Surrogate-model predictions

Ti(0001)/YAlO3(100) (orthorhombic perovskite type) stack by ML-predicted r2SCAN+rVV10 (remark: this method failed a lab check: a work of adhesion's change between two substrates) -> interfacial work of separation 2.5 J/m²
Immm Na2PtO2(011) covered by R-3m Pt3Te4(0001) by ML-predicted r2SCAN+rVV10 (remark: this method failed a lab check: work of separation) -> interfacial work of separation 0.5 J/m²
P4/mmm FePd(101) covered by Fm-3m Co2MnGa(110) by ML-predicted r2SCAN+rVV10 -> interfacial work of separation 3.9 J/m²
P63mc AlN(11-20) covered by P63/mmc MoSe2(0001) by ML-predicted r2SCAN+rVV10 -> interfacial work of separation 0.4 J/m²
Fm-3m Th(100) covered by Cmcm CaAg(111) by ML-predicted r2SCAN+rVV10 -> interfacial work of separation 1.4 J/m²
Fm-3m KH(110) covered by Fm-3m Ir(100) by ML-predicted r2SCAN+rVV10 (remark: this method failed a lab check: work of separation) -> interfacial work of separation 1.8 J/m²
Pm-3m ZrIr3(100) covered by Fm-3m ErSb(100) by ML-predicted r2SCAN+rVV10 -> interfacial work of separation 3.2 J/m²
Immm V3B4(001) on Ia-3 Y2O3(110) by ML-predicted r2SCAN+rVV10 (remark: this method failed a lab check: work of separation) -> interfacial work of separation 1.8 J/m²
Li(110) on Y2SiO5(−111) (X2 oxyorthosilicate structure) by ML-predicted r2SCAN+rVV10 (remark: this method failed a lab check: a work of adhesion's change between two substrates) -> interfacial work of separation 1.2 J/m²
I41md TaAs(001) on Fddd InOF(101) by ML-predicted r2SCAN+rVV10 (remark: this method failed a lab check: work of separation) -> interfacial work of separation 3.1 J/m²
NiAl(110)/LiTaO3(10−10) (lithium niobate type) stack by ML-predicted r2SCAN+rVV10 (remark: this method failed a lab check: a work of adhesion's change between two substrates) -> interfacial work of separation 1 J/m²
Pnma LaAsTe(101) covered by Fm-3m PbSe(100) by ML-predicted r2SCAN+rVV10 -> interfacial work of separation 0.7 J/m²